Machine-learning estimates, not calculations

Within ML-predicted r2SCAN+rVV10, Fm-3m SrO(100) on Fm-3m CdF2(110) is found to have a work of separation of 1.53 J m⁻².
Sr (111) deposited on B-terminated aluminium diboride-structured ZrB2 (0001) was studied in ML-predicted r2SCAN+rVV10 (remark: this method has passed no lab check, and failed one on pairs that react), where its work of separation equals 3.25 J m⁻².
ZnF2 (100) [P4_2/mnm] covered by KTaO3 (110) [Pm-3m] was studied in ML-predicted r2SCAN+rVV10, where its work of separation equals 1.59 J m⁻².
Within ML-predicted r2SCAN+rVV10, NaH (100) [Fm-3m] covered by HoRh (100) [Pm-3m] (remark: this method failed a lab check: work of separation) is found to have a work of separation of 1.93 J m⁻².
R-3m AgScO2(0001) on P63/mmc MoS2(0001) was studied in ML-predicted r2SCAN+rVV10, where its work of separation equals 0.97 J m⁻².
As2Te3 (001) [C2/m] covered by Hf (10-10) [P6_3/mmc] was studied in ML-predicted r2SCAN+rVV10 (remark: this method failed a lab check: work of separation), where its work of separation equals 3.18 J m⁻².
P4/mbm Hf3Ge2(100) on P-6m2 WC(10-11) was studied in ML-predicted r2SCAN+rVV10, where its work of separation equals 4.2 J m⁻².
Within ML-predicted r2SCAN+rVV10, Rh2O3 (001) [Pbcn] covered by YRh2 (110) [Fd-3m] (remark: this method failed a lab check: work of separation) is found to have a work of separation of 4.6 J m⁻².
PtF4 (100) [Fdd2] covered by Zn2PN3 (100) [Cmc2_1] was studied in ML-predicted r2SCAN+rVV10, where its work of separation equals 1.18 J m⁻².
BiOF (001) [P4/nmm] covered by ZnGa2O4 (100) [Fd-3m] was studied in ML-predicted r2SCAN+rVV10, where its work of separation equals 1.1 J m⁻².
Fm-3m Al(111) on I41md TaP(101) was studied in ML-predicted r2SCAN+rVV10, where its work of separation equals 2.62 J m⁻².
NiSi (011) [Pnma] covered by CuAu3 (100) [Pm-3m] was studied in ML-predicted r2SCAN+rVV10, where its work of separation equals 2.87 J m⁻².
NaI (100) [Fm-3m] covered by KBr (100) [Fm-3m] was studied in ML-predicted r2SCAN+rVV10, where its work of separation equals 0.36 J m⁻².
Pm-3m TiIr3(100) on P-3m1 Ho2O2Se(01-11) was studied in ML-predicted r2SCAN+rVV10 (remark: this method failed a lab check: work of separation), where its work of separation equals 2.23 J m⁻².
Pm-3m ThRh3(110) on Pm-3m PaIr3(110) was studied in ML-predicted r2SCAN+rVV10, where its work of separation equals 5.88 J m⁻².
Cmce Ga(001) on P6/mmm LaZn5(11-21) was studied in ML-predicted r2SCAN+rVV10, where its work of separation equals 1.93 J m⁻².
Within ML-predicted r2SCAN+rVV10, Sr3SiO (010) [Pnma] covered by Mn2Au (001) [I4/mmm] (remark: this method failed a lab check: work of separation) is found to have a work of separation of 1.21 J m⁻².
Cs2HgO2 (001) [I4/mmm] covered by BP (100) [F-43m] was studied in ML-predicted r2SCAN+rVV10, where its work of separation equals 3.53 J m⁻².
Within ML-predicted r2SCAN+rVV10, MgGeP2 (001) [I-42d] covered by BaAg5 (10-10) [P6/mmm] (remark: this method failed a lab check: work of separation) is found to have a work of separation of 1.72 J m⁻².
Within ML-predicted r2SCAN+rVV10, Cu3PSe4 (010) [Pmn2_1] covered by La (0001) [P6_3/mmc] (remark: this method failed a lab check: work of separation) is found to have a work of separation of 3.05 J m⁻².
Within ML-predicted r2SCAN+rVV10, SiO2 (101) [P4_12_12] covered by ScAlN2 (100) [Pmc2_1] [wurtzite (11-20)] is found to have a work of separation of 2.37 J m⁻².
ZnAl2S4 (100) [Fd-3m] covered by RuO2 (110) [P4_2/mnm] was studied in ML-predicted r2SCAN+rVV10 (remark: this method failed a lab check: work of separation), where its work of separation equals 1.56 J m⁻².
LiOH (001) [P4/nmm] covered by HfN (100) [Fm-3m] was studied in ML-predicted r2SCAN+rVV10 (remark: this method failed a lab check: work of separation), where its work of separation equals 0.84 J m⁻².
Within ML-predicted r2SCAN+rVV10, ZnWO4 (010) [P2/c] covered by MgTa2O6 (101) [P4_2/mnm] is found to have a work of separation of 0.89 J m⁻².